Crystal & Theory & Remark & Effective work function [eV] \\
\hline
a-SiO2/TiTa interface & ML-r2SCAN & a learned potential made the glass; this method failed a lab check & 3.9 \\
a-Al2O3/crystalline OsCa interface & ML-r2SCAN & a learned potential made the glass; this method failed a lab check & 3.3 \\
AuCu on amorphous HfO2 & ML-r2SCAN & a learned potential made the glass; this method failed a lab check & 4.4 \\
a-ZrO2/ReZr interface, interfacial oxygen 4.5 nm⁻² & ML-r2SCAN & a learned potential made the glass; this method failed a lab check & 3.7 \\
a-HfO2/crystalline Cr3Hf interface & ML-r2SCAN & a learned potential made the glass; this method failed a lab check & 3.7 \\
Sb3Sn on amorphous Al2O3 & ML-r2SCAN & a learned potential made the glass; this method failed a lab check & 4.5 \\
a-Al2O3/Ir3Ga interface & ML-r2SCAN & a learned potential made the glass; this method failed a lab check & 4.6 \\
a-HfSiO4/Lu3Y interface & ML-r2SCAN & a learned potential made the glass; this method failed a lab check & 3.7 \\
a-HfO2/crystalline TaTiN2 interface & ML-r2SCAN & a learned potential made the glass; this method failed a lab check & 3.7 \\
crystalline PdCa on amorphous HfSiO4 with 4.5 O/nm² between them & ML-r2SCAN & a learned potential made the glass; this method failed a lab check & 4.0 \\
a-Al2O3/crystalline Ti3ZrC4 interface & ML-r2SCAN & a learned potential made the glass; this method failed a lab check & 4.6 \\
a-Al2O3/crystalline PdRu interface & ML-r2SCAN & a learned potential made the glass; this method failed a lab check & 5.0 \\
a-HfO2/largely disordered HfSc interface & ML-r2SCAN & a learned potential made the glass; this method failed a lab check & 3.5 \\
GaHf on amorphous HfO2 & ML-r2SCAN & a learned potential made the glass; this method failed a lab check & 3.6 \\
a-HfO2/crystalline Cu3Al interface & ML-r2SCAN & a learned potential made the glass; this method failed a lab check & 4.0 \\
largely disordered Lu3La on amorphous SiO2 & ML-r2SCAN & a learned potential made the glass; this method failed a lab check & 3.1 \\
a-Al2O3/crystalline HfRuN2 interface, interfacial oxygen 4.5 nm⁻² & ML-r2SCAN & a learned potential made the glass; this method failed a lab check & 5.0 \\
a-Al2O3/crystalline WZrC2 interface & ML-r2SCAN & a learned potential made the glass; this method failed a lab check & 3.9 \\
crystalline Lu on amorphous HfO2 with 4.5 O/nm² between them & ML-r2SCAN & a learned potential made the glass; this method failed a lab check & 3.4 \\
a-HfO2/crystalline Pt3Au interface & ML-r2SCAN & a learned potential made the glass; this method failed a lab check & 5.3 \\
a-HfO2/Be3Hf interface & ML-r2SCAN & a learned potential made the glass; this method failed a lab check & 3.6 \\
a-HfSiO4/RaPt interface & ML-r2SCAN & a learned potential made the glass; this method failed a lab check & 3.7 \\
Mo3Ta on amorphous HfSiO4 & ML-r2SCAN & a learned potential made the glass; this method failed a lab check & 4.1 \\
a-HfO2/Ta3Ba interface, interfacial oxygen 2 nm⁻² & ML-r2SCAN & a learned potential made the glass; this method failed a lab check & 3.3 \\
crystalline Ru3Ir on amorphous Al2O3 & ML-r2SCAN & a learned potential made the glass; this method failed a lab check & 5.0 \\
a-ZrO2/crystalline MoV interface & ML-r2SCAN & a learned potential made the glass; this method failed a lab check & 3.8 \\
a-ZrO2/AgNb interface & ML-r2SCAN & a learned potential made the glass; this method failed a lab check & 3.9 \\
a-SiO2/NbN interface & ML-r2SCAN & a learned potential made the glass; this method failed a lab check & 3.7 \\
a-ZrO2/Al3Re interface & ML-r2SCAN & a learned potential made the glass; this method failed a lab check & 3.7 \\
BaPb on amorphous Al2O3 & ML-r2SCAN & a learned potential made the glass; this method failed a lab check & 3.3 \\
a-HfO2/Cr3La interface & ML-r2SCAN & a learned potential made the glass; this method failed a lab check & 3.3 \\
HfMg on amorphous ZrO2 & ML-r2SCAN & a learned potential made the glass; this method failed a lab check & 3.6 \\